Approximate values from a learned model for real and hypothetical materials (not simulated directly).

P-3m1 Ta2C(10-10) on Fm-3m RbH(110)
functional: ML-r2SCAN+rVV10 with HSE06 band edges
remark: this method failed a lab check
Schottky barrier Φ_n: 0.4 eV

monoclinic BaTcP2O8 (No. 12), C in an interstitial position (C_i)
functional: an ML model of the study of a defect (r2SCAN, against HSE06's band edges)
remark: further charges may be stable
mid-gap defect formation energy in the most favourable chemical-potential limit: 3.8 eV

amorphous Hf42Y37Si21 oxide
functional: ML-r2SCAN meta-GGA
remark: a learned potential made the glass
DC dielectric constant: 15

hexagonal Al9NiSr (No. 194), (10-10)-oriented surface
functional: ML-r2SCAN meta-GGA
workfunction: 3.4 eV

amorphous Ca0.65Ge0.35O1.35
functional: ML-r2SCAN+rVV10
remark: a learned potential made the glass
density (d): 3.6 g/cm³

Sc4RhAg3 (P-62m), (10-10) surface
functional: ML-r2SCAN meta-GGA
surface energy: 1.2 J/m²

tetragonal tetralithium silicate (No. 86), (111)-oriented surface, from the bulk band edges
functional: ML-HSE06 hybrid DFT
E_vac − E_VBM: 6.2 eV

amorphous Ta0.53Ba0.38Pb0.09O1.8
functional: ML-r2SCAN meta-GGA
remark: a learned potential made the glass
DC dielectric constant: 15